ML-r2SCAN predicts that barium palladium platinum nitride (Ba2PdPtN) (space group P4/mmm) has a Poisson ratio of 0.31. ML-r2SCAN predicts that Sr2Ag2Al (space group Immm) has a bulk over shear modulus of 2.2. ML-r2SCAN + SOC predicts that strontium magnesium fluoride (SrMg2F10) (space group Cc) has a r2SCAN gap with the coupling of 2.2 eV. ML-r2SCAN+rVV10 gives Bi1 Ge4 La9 P3 (space group Cmmm) a resistivity times mean free path along worst axis of 107 ×10⁻¹⁶ Ω m².